ML-r²SCAN predicts that K on GaP(110) has an interfacial energy σ of 0.10 J/m².